{"formula": "CaIn2Se4", "sg": "Fddd", "case": "In on Ca's site", "xc": "ML-DD-RSH-CAM", "remark": "further charges may be stable", "(-1/0) level relative to the valence band maximum [eV]": 1.46}
{"formula": "diyttrium dioxide sulfide", "sg": "P3̄m1, No. 164", "case": "substitutional P on the S site", "xc": "ML-r2SCAN with HSE06 band edges", "remark": "further charges may be stable", "(-1/0) level relative to the valence band maximum [eV]": 1.57}
{"formula": "Li₄HgAs₂", "sg": "R3̄m, No. 166", "case": "Hg monovacancy", "xc": "ML-HSE", "remark": "further charges may be stable", "(-1/0) level relative to the valence band maximum [eV]": 0.61}
{"formula": "Cu3VTe4", "sg": "P-43m", "case": "As on Te's site", "xc": "ML-r2SCAN+rVV10 with HSE06 band edges", "remark": "further charges may be stable", "(-1/0) level relative to the valence band maximum [eV]": 0.05}
{"formula": "C11H11BrN2O2S", "sg": "P-1", "case": "Al on H's site", "xc": "ML-DD-RSH-CAM", "remark": "further charges may be stable", "(-1/0) level relative to the valence band maximum [eV]": 3.79}
{"formula": "Li₃Pa₃Pb₆SeS₁₇", "sg": "Cm, No. 8", "case": "Pb monovacancy", "xc": "ML-r2SCAN+rVV10 with HSE06 band edges", "remark": "further charges may be stable", "(-1/0) level relative to the valence band maximum [eV]": 0.41}
{"formula": "Ru₂O₃F₃", "sg": "R3̄, No. 148", "case": "substitutional Cl on the O site", "xc": "ML-r2SCAN with HSE06 band edges", "remark": "further charges may be stable", "(-1/0) level relative to the valence band maximum [eV]": 1.31}
{"formula": "FrPbB₅O₉", "sg": "P2₁/c, No. 14", "case": "Fr monovacancy", "xc": "ML-r2SCAN with HSE06 band edges", "remark": "further charges may be stable", "(-1/0) level relative to the valence band maximum [eV]": 1.50}
{"formula": "ZnGa2Se4", "sg": "I-4", "case": "N on Se's site", "xc": "ML-r2SCAN with HSE06 band edges", "remark": "further charges may be stable", "(-1/0) level relative to the valence band maximum [eV]": 0.81}
{"formula": "germanium(IV) oxide", "sg": "P4₂/mnm, No. 136", "case": "substitutional Sc on the O site", "xc": "ML-HSE", "remark": "further charges may be stable", "(-1/0) level relative to the valence band maximum [eV]": 3.30}
{"formula": "SiOF2", "sg": "Pca21", "case": "O on F's site", "xc": "ML-HSE", "remark": "further charges may be stable", "(-1/0) level relative to the valence band maximum [eV]": 3.76}
{"formula": "BaB₂Se₄", "sg": "Cccm, No. 66", "case": "substitutional N on the Se site", "xc": "ML-HSE", "remark": "further charges may be stable", "(-1/0) level relative to the valence band maximum [eV]": 0.89}
{"formula": "Cs₃Al₂As₃", "sg": "P2₁/m, No. 11", "case": "substitutional C on the As site", "xc": "ML-HSE", "remark": "further charges may be stable", "(-1/0) level relative to the valence band maximum [eV]": 0.54}
{"formula": "Li₈RuO₆", "sg": "R3̄, No. 148", "case": "Li monovacancy", "xc": "ML-HSE", "remark": "further charges may be stable", "(-1/0) level relative to the valence band maximum [eV]": 0.58}
{"formula": "InGaS₃", "sg": "Cmc2₁, No. 36", "case": "substitutional Mg on the Ga site", "xc": "ML-r2SCAN+rVV10 with HSE06 band edges", "remark": "further charges may be stable", "(-1/0) level relative to the valence band maximum [eV]": 0.63}
{"formula": "indium monoantimonide", "sg": "F4̄3m, No. 216", "case": "substitutional W on the Sb site", "xc": "ML-HSE", "remark": "further charges may be stable", "(-1/0) level relative to the valence band maximum [eV]": 0.19}